Machine-learning estimates.

ML-r2SCAN meta-GGA run on Rh2Sn on top of AlP(001) finished: interface energy = 0.50 J/m²
ML-r2SCAN meta-GGA run on Au2Bi on top of InGaP2(001) finished: interface energy = 0.38 J/m²
ML-r2SCAN meta-GGA run on NbAu2 on top of InP(110) finished: interface energy = 0.97 J/m²
ML-r2SCAN meta-GGA run on VPt2 on top of ZnS(001) finished: interface energy = 1.45 J/m²
ML-r2SCAN meta-GGA run on LaRu2 on top of InGaAs2(001) finished: interface energy = -1.55 J/m²
ML-r2SCAN meta-GGA run on YIn on top of AlAs(001) finished: interface energy = -0.58 J/m²
ML-r2SCAN meta-GGA run on Ti3Cu4 on top of 4H-SiC(000-1) finished: interface energy = 1.10 J/m²
ML-r2SCAN meta-GGA run on Ni2B on c-BN(110) finished: interface energy = 4.06 J/m²
ML-r2SCAN meta-GGA run on BeCu on top of InAs(110) finished: interface energy = 1.22 J/m²
ML-r2SCAN meta-GGA run on K on InGaP2(001) finished: interface energy = -0.20 J/m²
ML-r2SCAN meta-GGA run on PdGa5 on top of AlGaAs2(001) finished: interface energy = 0.56 J/m²
ML-r2SCAN meta-GGA run on Mo3P on top of Si(100) finished: interface energy = 1.18 J/m²
ML-r2SCAN meta-GGA run on Pd3Pb on top of InAlP2(001) finished: interface energy = 0.24 J/m²
ML-r2SCAN meta-GGA run on Ni3Sn4 on top of ZnO(10-10) finished: interface energy = 1.12 J/m²
ML-r2SCAN meta-GGA run on ScRe2 on top of AlN(0001) finished: interface energy = 1.83 J/m²
ML-r2SCAN meta-GGA run on NbCr2 on F-terminated diamond(111) finished: interface energy = -3.09 J/m²